Machine-learning estimates (not calculations):

Within ML-r2SCAN, YPtZn3 (#63) is found to have a formation energy from the elements of -0.65 eV per atom.

Within ML-HSE06, RbTa2O5F (#119) is found to have a formation energy from the elements of -2.98 eV per atom.